Values estimated by a neural network for materials that may not exist (not first-principles results).

Q: What does ML-r2SCAN+rVV10 give for BaSBr [Immm, No. 71] (temperature: 300)?
A: The average lattice thermal conductivity κL at 300 K without isotope scattering (Boltzmann transport equation, r2SCAN) is 1.65 W/mK.

Q: What does ML-r2SCAN meta-GGA give for TiBe4PbO7 [F-43m, No. 216] (evaluated at temperature T = 300 K)?
A: The isotope-pure lattice thermal conductivity (LTC) is 7.1 W/mK.

Task: estimate the ML-r2SCAN meta-GGA result for ZrGe2N4 [P-3m1, No. 164] (evaluated at temperature T = 300 K).
Answer: isotope-pure lattice thermal conductivity (LTC) 49 W/mK

Task: estimate the ML-r2SCAN+rVV10 result for SeO3 [P21/c].
Answer: average lattice thermal conductivity κL at 300 K without isotope scattering (Boltzmann transport equation, r2SCAN) 4.2 W/mK